Crystal, Space group, System, Method, m_e* [m_0]
cubic Au7Cs28CuI22, "P-43m, cubic", -, ML-r2SCAN+rVV10, 0.87
monoclinic Bi2Ge3S6, "C2/m, monoclinic", -, ML-r2SCAN, 0.28
monoclinic Ca2O5Ru, "C2, monoclinic", -, ML-r2SCAN, 13.1
orthorhombic Be2N3P, "Imm2, orthorhombic", -, ML-r2SCAN+rVV10, 0.42
tetragonal Ag4AlAs2InSe8, "P4, tetragonal", -, ML-r2SCAN+rVV10, 0.44
monoclinic BaCaInS5Y, "P21, monoclinic", -, ML-r2SCAN+rVV10, 0.51
monoclinic F20O5Pt2Ru3, "P21/c, monoclinic", -, ML-r2SCAN+rVV10, 32
monoclinic MoO6YZn2, "P21/c, monoclinic", -, ML-r2SCAN, 2.16
triclinic CoF28Pd2V4Zn, "P-1, triclinic", -, ML-r2SCAN+U, 19.6
triclinic C9H5N3S, "P-1, triclinic", -, ML-r2SCAN+rVV10, 4.5
cubic Ba2BeF8, "Im-3, cubic", -, ML-r2SCAN, 14.6
orthorhombic Ba10Cd3P10Zn2, "Cmc21, orthorhombic", -, ML-r2SCAN, 0.53
orthorhombic La2Na3O6Y, "Fddd, orthorhombic", -, ML-r2SCAN+rVV10, 0.60
orthorhombic Br12GaLi2Rb4Rh, "P212121, orthorhombic", -, ML-r2SCAN+rVV10, 2.66
orthorhombic Ba2NO3Ta, "Pmc21, orthorhombic", -, ML-r2SCAN, 0.59
orthorhombic Ba3BiCdGa2GeN5, "P212121, orthorhombic", carriers: electrons, "ML-HSE06 with spin-orbit coupling where it matters, over all directions", 0.34